Surrogate-model predictions

Formula; Method; Remark; W_sep [J/m2]
fcc Th (100) with a cubic Ta3Al2C (100) overlayer; ML-estimated r2SCAN+rVV10; -; 3.55
cubic Lu2Ti2O7 (100) with a ferroelectric orthorhombic ZrO2 (100) overlayer; ML-estimated r2SCAN+rVV10; -; 1.73
trigonal Zr5Te6 (10-10) with a bcc Ta (110) overlayer; ML-estimated r2SCAN+rVV10; -; 2.72
LiCl (110) (rock salt structure)/Pd (111) interface; ML-estimated r2SCAN+rVV10; this method failed a lab check: a work of adhesion's change between two substrates; 0.74
D022 NbGa3 (001) with a cubic Ca (100) overlayer; ML-estimated r2SCAN+rVV10; -; 2.15
trigonal BaMg2Sb2 (10-11) with a tetragonal FePd (101) overlayer; ML-estimated r2SCAN+rVV10; this method failed a lab check: work of separation; 1.52
cubic LaRu2 (111) with an orthorhombic Ti6Ge5 (110) overlayer; ML-estimated r2SCAN+rVV10; -; 3.11
orthorhombic SrCaGe (100) with a cubic antiperovskite Ca3PN (100) overlayer; ML-estimated r2SCAN+rVV10; -; 1.32
Pm-3m Ti3AlN(111) on Pmc21 ScAlN2(100) [wurtzite (11-20)]; ML-estimated r2SCAN+rVV10; this method failed a lab check: work of separation; 3.03
cubic SrMnO3 (100) with a rhombohedral Bi2Te3 (0001) overlayer; ML-estimated r2SCAN+rVV10; -; 0.64
hexagonal PtSn (10-10) with an antiperovskite Ti3AlN (100) overlayer; ML-estimated r2SCAN+rVV10; -; 2.39
Hf-terminated HfB2 (0001) (aluminium diboride structure)/Zn (0001) interface; ML-estimated r2SCAN+rVV10; this method has passed no lab check, and failed one on pairs that react; 3.13
cubic ZrRh3 (111) with a cubic LaMg (100) overlayer; ML-estimated r2SCAN+rVV10; -; 3.27
Cmmm Nb5B6(010) on P6222 TaGe2(10-10); ML-estimated r2SCAN+rVV10; -; 4.02
cubic LaH2 (111) with a hexagonal Zr5Si3 (0001) overlayer; ML-estimated r2SCAN+rVV10; -; 1.91
tetragonal NiSi3P4 (101) with a hexagonal K3P (10-10) overlayer; ML-estimated r2SCAN+rVV10; -; 1.24
rhombohedral LiCoO2 (0001) with a TiO2 (100) (P42/mnm) overlayer; ML-estimated r2SCAN+rVV10; -; 0.75
P63/mmc Cr2AlC(0001) on Im-3m Na(100); ML-estimated r2SCAN+rVV10; -; 1.26
Cmcm BaPd(010) on P42/m PdS(001); ML-estimated r2SCAN+rVV10; this method failed a lab check: work of separation; 1.98
orthorhombic BaZnF4 (010) with a perovskite LaLuO3 (100) overlayer; ML-estimated r2SCAN+rVV10; -; 1.01
NaTl-type LiGa (110) with a fcc Pt (111) overlayer; ML-estimated r2SCAN+rVV10; -; 3.54
rhombohedral Bi (0001) with a tetragonal YSi2 (101) overlayer; ML-estimated r2SCAN+rVV10; -; 0.75
cubic SnTe (100) with a tetragonal Zr2Ni (110) overlayer; ML-estimated r2SCAN+rVV10; this method failed a lab check: work of separation; 2.55
orthorhombic ZrPtGe (001) with a fcc Ag (110) overlayer; ML-estimated r2SCAN+rVV10; -; 2.34